{"formula": "CaZn3O4", "sg": "P3m1", "xc": "ML-r2SCAN shifted to the HSE06 gap", "optical absorption edge at 10 μm⁻¹ (direct transitions only) [eV]": 3.77}
{"formula": "Li4MoS5", "sg": "I4", "xc": "ML-r2SCAN shifted to the HSE06 gap", "optical absorption edge at 10 μm⁻¹ (direct transitions only) [eV]": 1.71}
{"formula": "Ca₃Mn₄ZnCdF₁₈", "sg": "P1̄, No. 2", "xc": "ML-r2SCAN+U shifted to the HSE06 gap", "optical absorption edge at 10 μm⁻¹ (direct transitions only) [eV]": 7.45}
{"formula": "LuTeO4Cl", "sg": "P-1", "xc": "ML-r2SCAN shifted to the HSE06 gap", "optical absorption edge at 10 μm⁻¹ (direct transitions only) [eV]": 5.12}